Estimated by a model fitted to DFT

[estimated r2SCAN+rVV10] MoSi2(110) on top of IrO2(100): work of separation = 3.22 J/m²
[estimated r2SCAN+rVV10] ScNi2(100) on top of hexagonal Co(10-10): work of separation = 3.86 J/m²
[estimated r2SCAN+rVV10] P6/mmm ScB2(0001) on Imm2 Cu2SnTe3(010): work of separation = 2.08 J/m²
[estimated r2SCAN+rVV10] tetragonal MoO2(001) on top of Ta2AlC(0001): work of separation = 3.87 J/m²
[estimated r2SCAN+rVV10] BaZnF4(010) on top of monoclinic Ga2O3(100): work of separation = 0.66 J/m²
[estimated r2SCAN+rVV10] TiSi(001) on top of YAg(110): work of separation = 2.33 J/m²
[estimated r2SCAN+rVV10] Ca4P2O(110) on top of KMgF3(100): work of separation = 0.59 J/m²
[estimated r2SCAN+rVV10] LaPt2(110) on top of Mg(10-10): work of separation = 2.47 J/m²
[estimated r2SCAN+rVV10] Zr5Si3(0001) on top of PtIn2(111): work of separation = 3.18 J/m²
[estimated r2SCAN+rVV10] HoRh(110) on top of Fe2B(211): work of separation = 3.38 J/m²
[estimated r2SCAN+rVV10] ZrIr3(100) on top of Bi2TeO5(100) (remark: this method failed a lab check: work of separation): work of separation = 2.09 J/m²
[estimated r2SCAN+rVV10] Mg(0001) deposited on MgAl2O4(001) (remark: this method failed a lab check: a work of adhesion's change between two substrates): work of separation = 0.35 J/m²
[estimated r2SCAN+rVV10] TbAs(100) on top of YCuS2(100) (remark: this method failed a lab check: work of separation): work of separation = 0.69 J/m²
[estimated r2SCAN+rVV10] Na(100) on top of BaHI(001) (remark: this method failed a lab check: work of separation): work of separation = 0.15 J/m²
[estimated r2SCAN+rVV10] P4/mbm Nb3B2(100) on Fm-3m Co2FeAl(100): work of separation = 4.91 J/m²
[estimated r2SCAN+rVV10] CoSn2(100) on top of IrO2(110): work of separation = 2.08 J/m²